{"compound": "Cs2 Hf1 O3", "space_group": "Ama2", "method": "ML-r²SCAN", "electron band mass [m_0]": 0.5}